Estimates, from a fitted model

For each compound: ML-estimated bulk modulus [GPa]; ML-estimated enthalpy of formation [eV/atom]
MgN6: 33, 0.21
BaZnGeO4: 80, -2.42
Y2In4O9: 160, -2.61
CsBaP: 21, -0.87
Ba0.92Ni4Sb9.17Sn2.83: 78, -0.32
Cr7N3: 260, -0.42
Y0.992Ce0.008As0.994P0.006O4: 140, -2.72
Cr2InSbO6: 160, -1.97
ZnAs3F17: 16, -2.28
PPbO3: 54, -2.03
Al0.66Ga0.34PO4: 35, -2.82
Cd0.98Sr0.02CO3: 100, -1.58
Cr3N2: 270, -0.52
Nd2Mo3O12: 63, -2.61
SrMg(CO3)2: 80, -2.43
In0.9Ga0.1As: 60, -0.30
LiZnF3: 79, -2.86
cubic Co0.9Mn0.1 (space group Fm-3m): 160, -0.04
Lu0.04Sc1.96O3: 190, -3.97
Fe1.7Pd0.3SiC: 190, -0.21
C0.95Ge0.05: 330, 0.10
BaTl2O4: 110, -1.50
Ni0.92Co0.08Te2: 54, -0.22
HfNiSb: 130, -0.67